Sc6Rh5In (space group Immm) by ML-r²SCAN → estimated VBM–CBM gap 0.00 eV